Ag₂Pb₈ClO₈F in P4/n, tetragonal, (001) slab; ML-RPBE; hydrogen adsorption energy calculated with the RPBE functional: 0.9 eV
Pd₃As₂ in R32, rhombohedral, (101̄1) slab; an ML model of the study of adsorption in HSE06+D4 (starting from r2SCAN's structures); HSE06-D4 Ead of N: 1.7 eV
Tl₃NbSe₄ in I4̄3m, cubic, (110) slab; ML-RPBE; hydrogen adsorption energy calculated with the RPBE functional: 1.5 eV
GdMo₂Al₄ in I4/mmm, tetragonal, (301) slab; ML-RPBE; nitrogen adsorption energy calculated with the RPBE functional: -1.3 eV
Nb3Fe2B6Mo3 in I4/mcm, (001) surface; an ML model of the study of adsorption in HSE06+D4 (starting from r2SCAN's structures); HSE06-D4 Ead of H: -0.9 eV
BaCa5Mg6 in Cmmm, (100) surface; ML-r²SCAN; S adsorption energy (r2SCAN): -3.3 eV
Ca₂TiO₄ in P4₂/ncm, tetragonal, (100) slab; an ML model of the study of adsorption in HSE06 (starting from r2SCAN's structures); OH adsorption energy (HSE06): 1.2 eV
La₃Ru₂Si₄ in C2/m, monoclinic, (201̄) slab; an ML model of the study of adsorption in HSE06 (starting from r2SCAN's structures); Ead of S using HSE06: -2.6 eV
YSbSe in P4/nmm, tetragonal, (101) slab; ML-RPBE; RPBE adsorption energy of OH: -0.7 eV
Sr₂YMn₆Ge₉ in P6/mmm, hexagonal, (101̄0) slab; an ML model of the study of adsorption in HSE06 (starting from r2SCAN's structures); Ead of H using HSE06: -0.4 eV
CsTl₃Sn₄S₆ in P2₁, monoclinic, (311̄) slab; ML-RPBE; hydrogen adsorption energy calculated with the RPBE functional: 0.7 eV
CaBaSnIrNbO₈ in P2₁2₁2₁, orthorhombic, (110) slab; an ML model of the study of adsorption in HSE06 (starting from r2SCAN's structures); OH adsorption energy (HSE06): -0.8 eV